NbRb7Sb4 is associated with an ML-estimated total thermal conductivity of 0.86 W/m·K.
Ca0.82Sr0.18F2 is associated with an ML-estimated total thermal conductivity of 4.55 W/m·K.
Na2ZnCoP2O8 is associated with an ML-estimated total thermal conductivity of 0.98 W/m·K.
Ga2Sr3P4 is associated with an ML-estimated total thermal conductivity of 2.57 W/m·K.